{"compound": "TiCo5Fe", "space_group": "P4/mmm", "method": "ML-r²SCAN", "longitudinal sound speed [km/s]": 6.02}
{"compound": "Sc₇Sr₂", "space_group": "P-31m, no. 162", "method": "ML-r²SCAN", "resistivity times mean free path along best axis [×10⁻¹⁶ Ω m²]": 28.2}
{"compound": "Zr₂Rh₃Pd₃", "space_group": "Pmmm, no. 47", "method": "ML-r²SCAN", "resistivity times mean free path [×10⁻¹⁶ Ω m²]": 10.4}
{"compound": "InIr₃", "space_group": "Imm2, no. 44", "method": "ML-r²SCAN", "formation energy with spin-orbit coupling [eV/atom]": 0.00}
{"compound": "Ir2Zn5", "space_group": "P4/mbm", "method": "ML-r²SCAN", "elastic constant (C13) [GPa]": 108}
{"compound": "LiHoO₂", "space_group": "P2₁/c, no. 14", "method": "ML-r²SCAN", "vibrational free energy (50 K) [meV/atom]": 62.4}
{"compound": "BiMgO₂F", "space_group": "P4mm, no. 99", "method": "ML-r²SCAN", "largest thickness coupling k2 [%]": 22.87}
{"compound": "BaNa₃La₃Y₂S₁₀", "space_group": "C2/m, no. 12", "method": "ML-r²SCAN+rVV10", "formation energy with spin-orbit coupling [eV/atom]": -2.25}
{"compound": "Pt₂InAl", "space_group": "P6₃/mmc, no. 194", "method": "ML-r²SCAN", "interband ε2 (2 eV)": 16.4}
{"compound": "Si₁₋ₓGeₓ (x = 0.5)–Hg₀.₁₂₅Cd₀.₃₁₂₅Mg₀.₅₆₂₅S heterointerface, (110) orientation, at the in-plane lattice constant of Si₀.₆₅₆₂₅Ge₀.₃₄₃₇₅", "method": "ML-HSE06+SOC", "estimated first layer's gap [eV]": 0.94}
{"compound": "GdPbCrO₄", "space_group": "Imma, no. 74", "method": "ML-r²SCAN+U", "estimated least direct gap [eV]": 1.95}
{"compound": "orthorhombic InSbS₃(001) grown on cubic MgO(100)", "method": "ML-r²SCAN+rVV10 with HSE06 band edges", "conduction offset (film less substrate) [eV]": -4.59}
{"compound": "K6MnTe4", "space_group": "P63mc", "method": "ML-r²SCAN+rVV10 shifted to the HSE06 gap", "onset of direct absorption at 1 per μm [eV]": 2.66}
{"compound": "(10-17) Tl₃Zn₂Ta₃O₁₄ surface", "space_group": "R-3m, no. 166", "method": "ML-r²SCAN", "estimated gap at face [eV]": 0.68}
{"compound": "Y3Ga5Cu6S14", "space_group": "P2/c", "method": "ML-r²SCAN", "estimated gap slope with log volume [eV]": -1.20}
{"compound": "TiPtGa", "space_group": "F-43m, no. 216", "method": "ML-r²SCAN", "largest harvesting figure [GPa]": 0.35}
{"compound": "Ibam Na3AgO2(001) on I-4 Cu2ZnSnS4(001)", "method": "ML-r²SCAN+rVV10", "shortest distance across [Å]": 1.91}
{"compound": "RbMg₂VF₈", "space_group": "P2/m, no. 10", "method": "ML-r²SCAN+U", "elastic constant (C33) [GPa]": 83}
{"compound": "ZnFeRuGa", "space_group": "F-43m, no. 216", "method": "ML-r²SCAN", "interband ε2 (5 eV)": 7.63}
{"compound": "VNb₄(PO₄)₄", "space_group": "P1, no. 1", "method": "ML-r²SCAN+U", "Poisson ratio": 0.287}
{"compound": "C₂₂H₁₄Br₂F₄Na₆O₂Zn", "space_group": "C2, no. 5", "method": "ML-r²SCAN+rVV10 shifted to the HSE06 gap", "birefringence at long wavelengths": 0.161}
{"compound": "AgSbTeSe", "space_group": "P-421m", "method": "ML-r²SCAN+SOC", "conduction spin splitting coefficient α [eV Å]": 0.7893}
{"compound": "Ba₂Lu₂O₅", "space_group": "Ima2, no. 46", "system": "evaluated at temperature T = 300 K", "method": "ML-r²SCAN", "tunnelling percent of conductivity": 14.2}
{"compound": "K₃Lu₂ZrCu₃S₈", "space_group": "P2/c, no. 13", "method": "ML-r²SCAN", "ionic permittivity": 9.0}